# Approximate values from a learned model for real and hypothetical materials (not calculations)

[ML-r2SCAN] Ga2HfIn (space group No. 115): resistivity times mean free path along worst axis = 16 ×10⁻¹⁶ Ω m²
[ML-r2SCAN] CoSi2Sr (space group No. 63): resistivity times mean free path along worst axis = 33 ×10⁻¹⁶ Ω m²
[ML-r2SCAN] ordered Ba4TaAl1.5Ga10.5Si7 (space group No. 107): resistivity times mean free path along worst axis = 123 ×10⁻¹⁶ Ω m²
[ML-r2SCAN] CoScZn4Zr2 (space group No. 10): resistivity times mean free path along worst axis = 40 ×10⁻¹⁶ Ω m²
[ML-r2SCAN] Ag3Cu2Hf3Ir (space group No. 189): resistivity times mean free path along worst axis = 26 ×10⁻¹⁶ Ω m²
[ML-r2SCAN] Pd2Ta2V3 (space group No. 12): resistivity times mean free path along worst axis = 21 ×10⁻¹⁶ Ω m²
[ML-r2SCAN] HfIrPdSi (space group No. 119): resistivity times mean free path along worst axis = 44 ×10⁻¹⁶ Ω m²
[ML-r2SCAN+rVV10] LaSb3Y2 (space group No. 8): resistivity times mean free path along worst axis = 117 ×10⁻¹⁶ Ω m²
[ML-r2SCAN] CoIrScSi2 (space group No. 5): resistivity times mean free path along worst axis = 26 ×10⁻¹⁶ Ω m²
[ML-r2SCAN] Ni5Rh5Ti8Zn2 (space group No. 6): resistivity times mean free path along worst axis = 38 ×10⁻¹⁶ Ω m²
[ML-r2SCAN] RhSi3Sr2 (space group No. 69): resistivity times mean free path along worst axis = 120 ×10⁻¹⁶ Ω m²
[ML-r2SCAN] AlHf2Ni4Zn (space group No. 164): resistivity times mean free path along worst axis = 14 ×10⁻¹⁶ Ω m²
[ML-r2SCAN] CrGaPd (space group No. 174): resistivity times mean free path along worst axis = 31 ×10⁻¹⁶ Ω m²
[ML-r2SCAN] Ag3FZn (space group No. 194): resistivity times mean free path along worst axis = 30 ×10⁻¹⁶ Ω m²
[ML-r2SCAN] PdPtCuIn (space group Pmmm): resistivity times mean free path along worst axis = 25 ×10⁻¹⁶ Ω m²
[ML-r2SCAN] Mg2Sb3Y (space group No. 63): resistivity times mean free path along worst axis = 148 ×10⁻¹⁶ Ω m²